compound	symmetry	functional	calculated density [g/cc]
Mg2Si2O5I2	I4/mmm	ML-r2SCAN+rVV10	3.73